Properties predicted by machine learning for known or invented materials (not calculations)

Calculations on amorphous La75Al21Te3Zr1 oxide with ML-r2SCAN+rVV10 (remark: a learned potential made the glass) yield a formation energy of -3.6 eV/atom.

With ML-r2SCAN+rVV10, we obtain for (CaO)0.45(ZnO)0.31(HfO2)0.24 glass (remark: a learned potential made the glass) a formation energy of -2.9 eV/atom.

Calculations on In17Ge19Se64 glass with ML-r2SCAN+rVV10 (remark: a learned potential made the glass) yield a formation energy of -0.3 eV/atom.

With ML-r2SCAN+rVV10, we obtain for (SnO2)0.552(B2O3)0.149(ZnO)0.299 glass (remark: a learned potential made the glass) a formation energy of -1.9 eV/atom.

Calculations on Ti49Al26Nb25 glass with ML-r2SCAN (remark: a learned potential made the glass) yield a formation energy of -0.1 eV/atom.

Calculations on (SiO2)0.621(B2O3)0.29(Y2O3)0.09 glass with ML-r2SCAN+rVV10 (remark: a learned potential made the glass) yield a formation energy of -2.9 eV/atom.

Calculations on amorphous Sn53Ga36Zn11 oxide with ML-r2SCAN+rVV10 (remark: a learned potential made the glass) yield a formation energy of -1.8 eV/atom.

With ML-r2SCAN+rVV10, we obtain for (ZnO)0.798(WO3)0.166(Al2O3)0.036 glass (remark: a learned potential made the glass) a formation energy of -1.9 eV/atom.

Calculations on (Al2O3)0.467(Y2O3)0.402(SiO2)0.131 glass with ML-r2SCAN+rVV10 (remark: a learned potential made the glass) yield a formation energy of -3.5 eV/atom.

Calculations on WO2.182N0.545 glass with ML-r2SCAN+rVV10 (remark: a learned potential made the glass) yield a formation energy of -2.0 eV/atom.

Calculations on amorphous Si54H46 at 2.001 g/cm³ with ML-r2SCAN+rVV10 (remark: a learned potential made the glass) yield a formation energy of 0.2 eV/atom.

With ML-r2SCAN+rVV10, we obtain for (Ga2O3)0.282(SnO2)0.564(HfO2)0.154 glass (remark: a learned potential made the glass) a formation energy of -2.1 eV/atom.

Calculations on (ZrO2)0.96(GeO2)0.04 glass with ML-r2SCAN+rVV10 (remark: a learned potential made the glass) yield a formation energy of -3.6 eV/atom.

With ML-r2SCAN+rVV10, we obtain for (Bi2O3)0.51(Al2O3)0.49 glass (remark: a learned potential made the glass) a formation energy of -2.2 eV/atom.

With ML-r2SCAN+rVV10, we obtain for (Al2O3)0.436(SiO2)0.286(HfO2)0.211(La2O3)0.068 glass (remark: a learned potential made the glass) a formation energy of -3.3 eV/atom.

Calculations on amorphous Nb82Sr18 oxide with ML-r2SCAN+rVV10 (remark: a learned potential made the glass) yield a formation energy of -3.0 eV/atom.

Calculations on Co62Fe29B9 glass with ML-r2SCAN (remark: a learned potential made the glass) yield a formation energy of 0.1 eV/atom.

With ML-r2SCAN+rVV10, we obtain for amorphous Si46C44H10 at 2.689 g/cm³ (remark: a learned potential made the glass) a formation energy of 0.1 eV/atom.

With ML-r2SCAN, we obtain for Fe61Zn9B30 glass (remark: a learned potential made the glass) a formation energy of 0.0 eV/atom.

With ML-r2SCAN+rVV10, we obtain for Si0.79Al0.21O0.199N1.13 glass (remark: a learned potential made the glass) a formation energy of -1.4 eV/atom.

With ML-r2SCAN, we obtain for Ca79Al13Ga8 glass (remark: a learned potential made the glass) a formation energy of 0.0 eV/atom.

With ML-r2SCAN+rVV10, we obtain for amorphous Si50Hf35Li15 oxide (remark: a learned potential made the glass) a formation energy of -3.2 eV/atom.

With ML-r2SCAN+rVV10, we obtain for In3Ge7Se90 glass (remark: a learned potential made the glass) a formation energy of 0.0 eV/atom.

Calculations on amorphous Ga29Se27Zr26In18 oxide with ML-r2SCAN+rVV10 (remark: a learned potential made the glass) yield a formation energy of -2.2 eV/atom.

Calculations on Si0.72Al0.28O0.744N0.744 glass with ML-r2SCAN+rVV10 (remark: a learned potential made the glass) yield a formation energy of -2.0 eV/atom.

With ML-r2SCAN+rVV10, we obtain for In14Te57Se29 glass (remark: a learned potential made the glass) a formation energy of -0.1 eV/atom.

With ML-r2SCAN+rVV10, we obtain for B54N46 glass (1.766 g/cm3) (remark: a learned potential made the glass) a formation energy of -0.8 eV/atom.

With ML-r2SCAN+rVV10, we obtain for amorphous B77Ga23 oxide (remark: a learned potential made the glass) a formation energy of -2.4 eV/atom.

With ML-r2SCAN+rVV10, we obtain for Ge10As13Se67S10 glass (remark: a learned potential made the glass) a formation energy of 0.0 eV/atom.

Calculations on Ni74Si6N20 glass with ML-r2SCAN (remark: a learned potential made the glass) yield a formation energy of 0.0 eV/atom.

With ML-r2SCAN+rVV10, we obtain for amorphous Ni58Ta42 oxide (remark: a learned potential made the glass) a formation energy of -2.5 eV/atom.

Calculations on Si8Sb46Te46 glass with ML-r2SCAN+rVV10 (remark: a learned potential made the glass) yield a formation energy of 0.1 eV/atom.